According to ML-r2SCAN+rVV10, Cs7Ce6ScSb2S22 (Pc) has an average electron effective mass of 35 m₀.
According to ML-r2SCAN+U, Cu2MnSiO4 (I-42m) has a bulk elastic modulus of 128 GPa.
According to ML-r2SCAN+rVV10, a-Si₀.₈₆B₀.₀₈Sr₀.₀₆O₀.₈₁₅N₀.₇₂₃ (remark: a learned potential made the glass) has a Young's modulus of 131 GPa.
At the ML-r²SCAN level, LiV₃S₄ (P-43m) shows a formation energy of -1.10 eV/atom.
At the ML-HSE level, amorphous Ga19Ge12Se69 (remark: a learned potential made the glass) shows a predicted band gap excluding tail states of 2.12 eV.
According to ML-r2SCAN+rVV10, a TiAl(101)/HfSi(210) (FeB structure) stack (remark: this method failed a lab check) has an ideal work of separation (W_sep) of 3.08 J/m^2.
According to ML-r²SCAN, Ti₅Co₂ZnC₅ (P4/mmm) has an intrinsic resistivity at 300 K of 37.7 μΩ·cm.
At the ML-r²SCAN level, a (1 0 0)-oriented Ge₂Si surface (C2) (from the bulk band edges) shows a valence band maximum below the vacuum level of 4.92 eV.